A fitted model's guesses for possibly hypothetical materials:

ML-DFT (r2SCAN) run on tetragonal ErBi2O4F in #123 finished: hole density-of-states effective mass = 2.36 mₑ
ML-r²SCAN shifted to the HSE06 gap run on orthorhombic La2NpO6 in #58 finished: direct absorption coefficient at 589 nm = 0.0 per μm
ML-r²SCAN+U run on monoclinic Ba2Sr6Cu3Co5O24 in #3 finished: spin polarization ratio at the Fermi level = -41 %
ML-DFT (PBEsol) run on Pr2Re3Al in P63/mmc (remark: 4f moments left out) finished: net magnetic moment μ = 0.000 μB per atom
ML-DD-RSH-CAM run on monoclinic BeAs2 in #15, Ni_As defect (remark: further charges may be stable) finished: E_CBM - E(0/−) = 0.76 eV
ML-DFT (r2SCAN) run on Sc8FeCo3Mo4N20 in Cm finished: estimated E_g (direct) = 0.47 eV
ML-DFT (r2SCAN) run on monoclinic LaCu5 in #12 finished: minimum reflectance of the dip = 47.2 %
ML-DFT (r2SCAN) run on tetragonal TiMn2Co2Ge2Ir in #99 finished: SOC-corrected cohesive energy = 4.64 eV per atom